crystal	space group	theory	heat of formation [eV/atom]
Ce2La2Rh3Sb8	P-42m, #111	ML-r²SCAN	-0.97